1. a-(SiO2)0.64(Al2O3)0.163(BaO)0.198: ML-r²SCAN+rVV10 (remark: a learned potential made the glass) density 3.07 g/cm^3